| Crystal | Symmetry | Case | Functional | RPBE adsorption energy of S [eV] |
|---|---|---|---|---|
| Sr3CaPd2 | C2/m | (112) surface | ML-RPBE | -2.56 |